These calculated values have been blurred a little, so none is exact

According to approximate HSE06, a nearest-neighbor Y_{Hf}–Y_{Hf} pair in orthorhombic HfO2 (hafnium(IV) oxide) (Pca21) has a binding energy (positive if they attract) (Y_Hf(0) + Y_Hf(0) → Y_Hf–Y_Hf(0)) of 0.28 eV.
According to approximate HSE06, a nearest-neighbor Fe_{Ga}–C_{Ga} pair in GaN (gallium mononitride) has a binding energy (positive if they attract) (Fermi level at the valence band's top) of 0.52 eV.
At the approximate HSE06 level, a nearest-neighbor V_{Cu}–V_{Cu} pair in cubic Cu2O (red copper oxide) (Pn-3m) (remark: the host may rearrange around v_Cu–v_Cu(-1)) shows a transition level below conduction band (-1/-2) of 1.26 eV.
At the approximate HSE06 level, a nearest-neighbor O_{i}–Mg_{Si} pair in β-trisilicon tetranitride (remark: Mg_Si–O_i can rearrange into a lower defect) shows a transition level above valence band (-1/-2) of 2.01 eV.
According to approximate HSE06, a nearest-neighbor Ga_{Si}–C_{O} pair in quartz (silicon(IV) oxide) (P3221) (remark: C_O–Ga_Si can rearrange into a lower defect) has a binding energy (positive if they attract) (C_O(0) + Ga_Si(-1) → C_O–Ga_Si(-1)) of 0.15 eV.
At the approximate HSE06 level, Ge on Si's site next to interstitial O in 4H-SiC (P63mc) shows a binding energy (positive if they attract) (Fermi level at the conduction band's bottom) of -0.2 eV.
At the approximate HSE06 level, a nearest-neighbor V_{O}–Al_{Si} pair in zircon-type ZrSiO4 shows a transition level above valence band (+2/+1) of 0.88 eV.
According to approximate HSE06, O_{C} in cubic diamond (carbon) has a transition level above valence band (0/-1) of 4.33 eV.